Surrogate-model predictions

| compound | theory | remark | work of separation [J/m²] |
|---|---|---|---|
| film of In (101) on GaN (10$\bar{1}$0) | ML-r2SCAN+rVV10 | this method failed its lab check | 1.28 |
| P6$_{3}$/mmc LaSeF (10$\bar{1}$0) on top of Fd$\bar{3}$m Ge (100) | ML-r2SCAN+rVV10 | - | 0.45 |